Surrogate-model predictions

Q: What does ML-estimated HSE06 hybrid DFT give for a Ba–Fe defect pair (Ba_{Ga}–Fe_{In}) in ZnGaInO4 (space group #10) (ordered alloy phase)?
A: The binding energy of the complex for (Ba_{Ga}–Fe_{In})^- formed from Ba_{Ga}^- + Fe_{In}^0 (positive means attraction) is 0.23 eV.

Q: What does surrogate HSE06 hybrid DFT give for a Ga–vacancy defect pair (Ga_{O}–V_{O}) in antiferrodistortive TiSrO3?
A: The binding energy of the complex for neutral defects (positive means attraction) is 1.45 eV.